Surrogate-model predictions

ML-HSE06 run on zinc-blende SiGe, lithium–oxygen complex (Li_i–O_Ge), ordered alloy (remark: shallow levels aren't counted) finished: (1+/0) thermodynamic transition level above the valence band edge = 0.66 eV
surrogate HSE06 run on Si2N2O (disilicon dinitride oxide) (space group Cmc2_1), yttrium–calcium complex (Y_Si–Ca_Si) (remark: shallow levels aren't counted) finished: (1+/0) thermodynamic transition level above the valence band edge = 0.65 eV
ML-HSE06 run on wurtzite aluminum nitride (space group P6_3mc), potassium–carbon complex (K_i–C_i) (remark: shallow levels aren't counted) finished: (3+/2+) thermodynamic transition level above the valence band edge = 1.04 eV
ML-predicted HSE06 run on monoclinic hafnia, strontium–boron complex (Sr_Hf–B_Hf) finished: association energy ((B_Hf-Sr_Hf)¹⁻ formed from B_Hf¹⁻ + Sr_Hf⁰, positive means attraction) = 2.15 eV
ML-estimated r2SCAN run on 3C-silicon carbide (space group F-43m), silicon-vacancy-assisted migration of silicon-site fluorine, neutral finished: migration barrier = 5.87 eV
ML-estimated HSE06 run on hexagonal lanthana (space group P-3m1), germanium–iron complex (Ge_La–Fe_La) (remark: shallow levels aren't counted) finished: (2+/1+) thermodynamic transition level above the valence band edge = 0.94 eV
ML-predicted r2SCAN run on zinc-blende cadmium telluride (space group F-43m), W_i diffusion, +1 charge state finished: migration barrier = 0.92 eV
estimated HSE06 run on rhombohedral LAO (space group R-3c), chromium–tungsten complex (Cr_i–W_La) finished: association energy ((W_La-Cr_i)⁵⁺ formed from W_La³⁺ + Cr_i²⁺, positive means attraction) = -0.06 eV
ML-predicted HSE06 run on wurtzite ZnO (space group P63mc), N on O's site next to interstitial Ni finished: association energy (neutral defects, positive means attraction) = 1.85 eV
surrogate r2SCAN run on BeO (space group P63mc), Fe migration by the interstitial mechanism, wurtzite, charge +2 finished: migration barrier = 1.68 eV
estimated HSE06 run on hafnon (hafnium silicate), tungsten–nitrogen complex (W_Hf–N_O) finished: association energy (neutral defects, positive means attraction) = 2.46 eV
ML-predicted HSE06 run on wurtzite gallium nitride, silicon–calcium complex (Si_N–Ca_Ga) finished: association energy ((Ca_Ga-Si_N)⁴⁺ formed from Ca_Ga¹⁺ + Si_N³⁺, positive means attraction) = 4.2 eV
ML-predicted r2SCAN run on Ag (space group Fm-3m), Cr migration by the vacancy mechanism, fcc, on Ag's site, paired with a vacancy of Ag finished: migration barrier = 0.58 eV
surrogate HSE06 run on tetragonal germania, iron–phosphorus complex (Fe_i–P_Ge) (remark: shallow levels aren't counted) finished: (4+/3+) thermodynamic transition level above the valence band edge = 0.31 eV
estimated HSE06 run on h-boron nitride, strontium–aluminum complex (Sr_B–Al_B) (remark: shallow levels aren't counted) finished: (0/1-) thermodynamic transition level above the valence band edge = 2.5 eV
ML-predicted HSE06 run on diamond-cubic germanium, oxygen–nitrogen complex (O_i–N_i) finished: association energy ((N_i-O_i)¹⁻ formed from N_i¹⁻ + O_i⁰, positive means attraction) = 0.93 eV
ML-predicted HSE06 run on C (space group Fd-3m), Be on C's site next to interstitial Cr finished: association energy ((Be_C-Cr_i)⁰ formed from Be_C¹⁻ + Cr_i¹⁺, positive means attraction) = 4.95 eV
ML-predicted HSE06 run on alpha-quartz SiO2 (space group P3221), Cd on Si's site next to a vacancy of O (remark: shallow levels aren't counted) finished: (2+/1+) thermodynamic transition level above the valence band edge = 0.21 eV
surrogate HSE06 run on beta-gallium(III) oxide, tellurium–carbon complex (Te_O–C_Ga) (remark: shallow levels aren't counted) finished: (5+/3+) thermodynamic transition level above the valence band edge = 0.77 eV
estimated r2SCAN run on θ-aluminum oxide (space group C2/m), Y_i diffusion, +3 charge state finished: migration barrier = 1.38 eV
estimated HSE06 run on rock-salt magnesium oxide, chlorine–lithium complex (Cl_i–Li_Mg) (remark: shallow levels aren't counted) finished: (0/1-) thermodynamic transition level above the valence band edge = 3.75 eV
ML-HSE06 run on diamond cubic silicon (space group Fd-3m), vacancy–beryllium complex (V_Si–Be_Si) finished: association energy (Fermi level in the middle of the gap, positive means attraction) = 1.18 eV
estimated HSE06 run on zinc-blende aluminum arsenide, titanium–iron complex (Ti_Al–Fe_Al) (remark: shallow levels aren't counted) finished: (1+/0) thermodynamic transition level above the valence band edge = 0.66 eV
ML-predicted r2SCAN run on bcc tantalum (space group Im-3m), tantalum-vacancy-assisted migration of tantalum-site gallium finished: migration barrier = 0.93 eV